Surrogate-model predictions

Crystal	Space group	Case	Theory	Result
monoclinic HfO2	P2_1/c	pair made of substitutional tin on the hafnium site and the vanadium interstitial	ML-HSE06	binding energy (positive if they attract) (Fermi level at mid-gap) 0.25 eV
diamond (C)	-	Hf_C–Sb_C complex	ML-HSE06	binding energy (positive if they attract) (Hf_C(0) + Sb_C(+1) → Hf_C–Sb_C(+1)) -1.24 eV